Approximate values from a learned model for possibly hypothetical materials:

Task: estimate the ML-DFT (r2SCAN) result for the a-ZrO2–crystalline NiZrN2 interface (remark: a learned potential made the glass).
Answer: work per unit area to separate the interface without relaxation 2.3 J m-2

Task: estimate the ML-DFT (r2SCAN) result for ordered In0.5GaAl0.5O3 in P-1.
Answer: compression modulus 175 GPa

Task: estimate the ML-r²SCAN+rVV10 with HSE06 band edges result for the graphite–ML SnS2 interface (remark: this method failed a lab check).
Answer: Schottky barrier Φn 0.2 eV

Task: estimate the ML-r²SCAN with hybrid band edges result for the a-Ti0.6Nb0.4O2.2–4H-SiC interface (remark: a learned potential made the glass; this method failed a lab check).
Answer: conduction band offset (CBO, barrier for electrons) -0.3 eV

Task: estimate the ML-r²SCAN+rVV10 with HSE06 band edges result for a cubic YSb(100)/rhombohedral LiNbO3(11-20) stack (remark: this method failed a lab check).
Answer: Schottky barrier Φn 0.5 eV

Q: What does ML-hybrid DFT (HSE06) give for V2CrAg2S6 in C2/m?
A: The predicted energy gap is 1.1 eV.

Task: estimate the ML-HSE06 with spin–orbit coupling result for an InxGa1−xP (x = 0.25)/GaP heterostructure grown on AlAs0.4375P0.5625(110) (remark: this method failed a lab check).
Answer: VBO (first layer − the second layer) -0.1 eV

Task: estimate the ML-r²SCAN with HSE06 band edges result for interstitial oxygen in VCa16Si7O32 in P1 (remark: further charges may be stable).
Answer: ε(+/0) − Ev 0.6 eV

Task: estimate the ML-r²SCAN+rVV10 result for monolayer MoSi2N4 on Ag(111).
Answer: energy per unit area to separate the interface into unrelaxed slabs 0.4 J m-2

Task: estimate the ML-r²SCAN+D4 result for the O18S2F10(10-1) surface in P-1.
Answer: surface energy γ 0.1 J m-2

Task: estimate the ML-DD-RSH-CAM with spin-orbit coupling result for Ga3Zn3N5 in P2/m.
Answer: predicted energy gap 1.7 eV

Q: What does ML-HSE06 with spin–orbit coupling give for GaAs/In0.5625Al0.4375As0.6875P0.3125 on GaP(001) (remark: this method failed a lab check)?
A: The CBO (second layer − the first layer) is -0.3 eV.